Approximate values from a learned model for possibly hypothetical materials.

Calculations on LaH2 on AlSb(001) with ML-r²SCAN with HSE06 band edges (remark: this method failed a lab check) yield an n-type Schottky barrier height of 0.50 eV.
Calculations on the β-(AlxGa1−x)2O3 (x = 0.625)/β-(InxGa1−x)2O3 (x = 0.125) heterojunction, coherently strained to (−201)-oriented β-Al1.5Ga0.5O3 with an ML model of a dielectric-dependent hybrid + spin-orbit coupling (remark: this method failed a lab check) yield a conduction band offset (β-In0.25Ga1.75O3 relative to β-Al1.25Ga0.75O3) of -1.29 eV.
With ML-r²SCAN+rVV10, we obtain for Cs2NbI2Br4 (space group I4/mmm) an effective mass of electrons of 1.76 m_e.
Calculations on V_O migration in Mg4Zr3TiO12 (space group Cmc21) (ion charge: -2, path: the easiest) with ML-r²SCAN on a learned potential's paths yield an activation energy for migration of 0.84 eV.
With ML-HSE06 + spin-orbit coupling, we obtain for the Si0.1875Ge0.6875Sn0.125/Ge1−xSnx (x = 0.0625) heterojunction, coherently strained to (001)-oriented Si (remark: this method failed a lab check) a conduction band offset (Ge0.9375Sn0.0625 relative to Si0.1875Ge0.6875Sn0.125) of 0.10 eV.
With ML-r²SCAN+rVV10, we obtain for the Ti(0001)/YAlO3(010) interface (remark: this method failed a lab check) a reversible work per unit area to separate the interface into two free surfaces of 3.43 J m⁻².
Calculations on CaNiSc4O8 (space group R3m) with ML-r²SCAN+U yield an effective mass of a hole (m*_h) of 9.3 m_e.
With ML-DFT-HSE06, we obtain for KTlTiO3 (space group P21/m) an ε_∞ of 4.10.